1. V3U6Sc3Zr6N22 [R3m, rhombohedral], (11-20) slab: ML-DFT-r2SCAN E_vac − E_F 3.18 eV
2. Ga2CuRh [Pmn21, orthorhombic], (110) slab: ML-r²SCAN+rVV10 E_vac − E_F 4.63 eV